Values estimated by a neural network for possibly hypothetical materials (not simulated directly):

ML-DFT (r2SCAN) run on gallium lanthanum vanadium oxide (GaLa₂V₃O₁₂) (I4̄), (100) surface finished: valence band maximum below the vacuum level = 7.51 eV